{"formula": "Fe7Nb4Si(01-13) surface", "sg": "P-3m1, #164", "xc": "ML-r²SCAN+rVV10", "surface formation energy [J/m²]": 3.0}
{"formula": "Sr8Si16NiRh7", "sg": "Cmcm, #63", "xc": "ML-r2SCAN", "remark": "without LO-TO splitting", "highest Γ-point phonon frequency [1/cm]": 401}
{"formula": "PdSmF(101) surface", "sg": "Pnma, #62", "xc": "ML-r2SCAN", "E_vac − EF [eV]": 3.3}
{"formula": "CsZr3Ac4Te", "sg": "P6/mmm", "xc": "ML-r2SCAN", "predicted Eg [eV]": 0.0}